# Surrogate-model predictions for possibly hypothetical materials (not simulated directly)

Task: estimate the ML-r2SCAN result for Sc8NiIr6Pt (I4, No. 79).
Answer: ρλ figure of merit along the worst transport axis 22.9 ×10⁻¹⁶ Ω m²

Q: What does ML-r2SCAN+D4 give for BaMnSc2S5 (Pnma, No. 62)?
A: The mass per unit volume is 3.73 g/cm^3.

Task: estimate the ML-r2SCAN with HSE06 band edges result for Pd3B on ZnSe(110) (remark: this method failed a lab check).
Answer: Schottky barrier height for holes 1.26 eV

Task: estimate the ML-r2SCAN result for SrSi4Cu2Ga (R-3m, No. 166).
Answer: min. plasma freq. 2.24 eV

Task: estimate the ML-r2SCAN result for Y2In2Al (C2/m, No. 12).
Answer: hyperbolic bandwidth 0.000 eV

Q: What does ML-r2SCAN give for Nd2S2Po (Pcc2)?
A: The ε_ion is 10.7.

Task: estimate the ML-r2SCAN+rVV10 shifted to the HSE06 gap result for TlCeTe2 (R-3m, No. 166).
Answer: index of refraction for c-polarized light (589 nm) 3.04

Q: What does ML-r2SCAN give for a (311)-oriented surface of spinel HgAl2S4?
A: The estimated band gap at the surface is 0.97 eV.